As23P13Se64 glass by ML-r2SCAN+rVV10 (remark: a learned potential made the glass) => mean coordination number 2
CoNbGe (#194) by ML-r²SCAN => wavelength at the reflectance minimum 462 nm
Ru3Mn2Sb4 (#164) by ML-r2SCAN+rVV10 => Fermi-level spin polarization magnitude 3 %
BeZnTe2 (Pmn21), at 300 K by ML-r2SCAN+rVV10 => lattice thermal diffusivity (D_lat) 13 mm²/s